Neural-network predictions for known or invented materials:

C9H7N5 (space group P-1) by ML-hybrid DFT (HSE06) -> electronic dielectric constant 2.9
stannite-type Cu2HgSnTe4, Br interstitial (Br_i) by an ML model of the study of a defect (r2SCAN+rVV10, against HSE06's band edges) (remark: further charges may be stable) -> ΔHf of the defect at EF = E_VBM + Eg/2 in its most favorable growth limit 2.4 eV
a-Al2O3 covered by Be3W by ML-DFT (r2SCAN) (remark: a learned potential made the glass) -> unrelaxed W_sep 2.8 J/m2
BaPdPt2 (space group Cm) by ML-DFT (r2SCAN) -> estimated band gap 0.0 eV